Machine-learning estimates for materials that may not exist (not calculations)

the β-AlIn0.5Ga0.5O3/β-(Al0.25Ga0.75)2O3 heterojunction, coherently strained to (001)-oriented β-Ga2O3 was studied in an ML model of a dielectric-dependent hybrid + SOC (remark: this method failed a lab check), where its electron barrier from the first layer into the second layer equals 0.24 eV.
Within an ML model of a dielectric-dependent hybrid + SOC, β-Al0.75In0.25GaO3/β-Al0.5In0.5GaO3 on β-Sc2S3(010) (remark: this method failed a lab check) is found to have an electron barrier from the first layer into the second layer of -0.58 eV.